MgCd3Te6IrBr11 [R-3m, no. 166], (10-14) face / ML-r²SCAN+rVV10 / predicted surface band gap: 1.01 eV
α-Pt2Si(101)/cubic NbC(100) junction / ML-r²SCAN+rVV10 / work function difference (Pt2Si minus NbC): 1.37 eV
KLiBa2Mn2Mo4(PO4)6 [P1, no. 1] / ML-r²SCAN+U / saturation magnetization: 0.003 T
Pd7AlP2Mg2 [I4/mmm, no. 139] / ML-DFT (r2SCAN) / imaginary part of the interband dielectric function at 5 eV: 5.26